Neural-network predictions for known or invented materials (not simulated directly)

* SnLi2I6 (R-3, rhombohedral): ML-r2SCAN+rVV10 shifted to the HSE06 gap estimated absorption onset energy minus bandgap 0.206 eV
* Fe2K6O5 (Cm, monoclinic): ML-r2SCAN+U shifted to the HSE06 gap estimated absorption onset energy minus bandgap 0.331 eV
* TlCs2Br5 (I4mm, tetragonal): ML-r2SCAN+rVV10 shifted to the HSE06 gap estimated absorption onset energy minus bandgap 0.183 eV
* AgC3O2N4H3 (P-1, triclinic): ML-r2SCAN+rVV10 shifted to the HSE06 gap estimated absorption onset energy minus bandgap 0.151 eV
* C4H9PO3 (P2_12_12_1, orthorhombic): ML-r2SCAN+rVV10 shifted to the HSE06 gap estimated absorption onset energy minus bandgap 0.149 eV
* Tl4HgTeO6 (P-1): ML-r2SCAN shifted to the HSE06 gap estimated absorption onset energy minus bandgap 0.290 eV
* NpLi2Cs2Se4 (C2/m, monoclinic): ML-r2SCAN+rVV10 shifted to the HSE06 gap estimated absorption onset energy minus bandgap 0.229 eV
* KLiN2H4Mo2O6 (P21): ML-r2SCAN shifted to the HSE06 gap estimated absorption onset energy minus bandgap 0.047 eV
* CrScS3 (P6_322, hexagonal): ML-r2SCAN shifted to the HSE06 gap estimated absorption onset energy minus bandgap 0.256 eV
* ordered Sc0.5In0.5N (P-6m2, hexagonal): ML-r2SCAN shifted to the HSE06 gap estimated absorption onset energy minus bandgap 0.213 eV
* Rb2Ag(SCAs)3 (P21/c): ML-r2SCAN shifted to the HSE06 gap estimated absorption onset energy minus bandgap 0.107 eV
* K2AgI4 (P4/mmm): ML-r2SCAN+rVV10 shifted to the HSE06 gap estimated absorption onset energy minus bandgap 0.135 eV
* VRb3F6 (Pca2_1, orthorhombic): ML-r2SCAN+U+rVV10 shifted to the HSE06 gap estimated absorption onset energy minus bandgap 2.782 eV
* W2MgBa3O9 (C2, monoclinic): ML-r2SCAN+U shifted to the HSE06 gap estimated absorption onset energy minus bandgap 0.461 eV
* Al6Ca4Ge2Se15 (I4/m, tetragonal): ML-r2SCAN+rVV10 shifted to the HSE06 gap estimated absorption onset energy minus bandgap 0.198 eV
* InLiFr2P2 (Ibam, orthorhombic): ML-r2SCAN+rVV10 shifted to the HSE06 gap estimated absorption onset energy minus bandgap 0.208 eV
* TiFeO4 (Cmcm, orthorhombic): ML-r2SCAN shifted to the HSE06 gap estimated absorption onset energy minus bandgap 0.191 eV
* MnP4S8 (F-43m, cubic): ML-r2SCAN shifted to the HSE06 gap estimated absorption onset energy minus bandgap 0.254 eV
* TaAcO4 (C2/c, monoclinic): ML-r2SCAN+rVV10 shifted to the HSE06 gap estimated absorption onset energy minus bandgap 0.259 eV
* K5ClBr4 (I4/mmm): ML-r2SCAN+rVV10 shifted to the HSE06 gap estimated absorption onset energy minus bandgap 0.048 eV
* V2H17C8NO5 (Cc, monoclinic): ML-r2SCAN+rVV10 shifted to the HSE06 gap estimated absorption onset energy minus bandgap 0.044 eV
* Na3RuI4Cl17 (Pna21): ML-r2SCAN+rVV10 shifted to the HSE06 gap estimated absorption onset energy minus bandgap 0.058 eV
* Na2TlBr3 (Pmc21): ML-r2SCAN shifted to the HSE06 gap+SOC estimated absorption onset energy minus bandgap 0.196 eV
* Tl5RbCl6 (C2/m, monoclinic): ML-r2SCAN+rVV10 shifted to the HSE06 gap estimated absorption onset energy minus bandgap 0.051 eV
* Ba7Hf4MoO18 (Cm): ML-r2SCAN+rVV10 shifted to the HSE06 gap estimated absorption onset energy minus bandgap 0.211 eV
* Sc4Mg3Te2Cl6O28 (Pnma, orthorhombic): ML-r2SCAN+rVV10 shifted to the HSE06 gap estimated absorption onset energy minus bandgap 0.116 eV
* YbScS3 (Cmcm, orthorhombic): ML-r2SCAN shifted to the HSE06 gap estimated absorption onset energy minus bandgap 0.098 eV
* Pb2AgKBr6 (R3, rhombohedral): ML-r2SCAN shifted to the HSE06 gap+SOC estimated absorption onset energy minus bandgap 0.050 eV
* Pb2Y2O7 (Fd-3m): ML-r2SCAN+rVV10 shifted to the HSE06 gap estimated absorption onset energy minus bandgap 0.557 eV
* HfIn2CuBiSe6 (Cmcm): ML-r2SCAN shifted to the HSE06 gap estimated absorption onset energy minus bandgap 0.366 eV
* Pb2SrS3 (C2/c, monoclinic): ML-r2SCAN+rVV10 shifted to the HSE06 gap estimated absorption onset energy minus bandgap 0.139 eV
* Mo2UO9 (P-1, triclinic): ML-r2SCAN shifted to the HSE06 gap+SOC estimated absorption onset energy minus bandgap 0.097 eV